Estimated by a model fitted to DFT

Crystal; Case; Functional; Neutral-state association energy [eV]
monoclinic Ga2O3; Zr substituting for Ga and F at a site normally held by O side by side; surrogate HSE06; -0.62